Surrogate-model predictions

{"formula": "cubic gallium arsenide", "case": "Cr interstitial neighboring Si replacing As (Cr_i–Si_As)", "xc": "ML-predicted HSE06 hybrid DFT", "pairing energy for (Si_As–Cr_i)^0 formed from Si_As^- + Cr_i^+ (isolated defects minus complex) [eV]": 0.56}